compound & symmetry & method & result \\
\hline
Cd$_2$Te$_3$Zn & Cc & ML-r2SCANh & predicted band gap with SOC 1.6 eV \\
Ag$_4$Al$_9$BLa$_2$Pt$_2$ & R$\bar{3}$m & ML-r²SCAN & electronic density of states at the Fermi level N(E$_F$) 0.30 per eV per atom \\
Ti3Sn2W2O16 & P-1 & ML-r²SCAN & predicted minimum vertical band gap in the presence of SOC 2.5 eV \\
CdGeLi$_2$Te$_4$ & Pmn2$_1$ & ML-r²SCAN & effective hole mass along the crystallographic c axis 1.0 m0 \\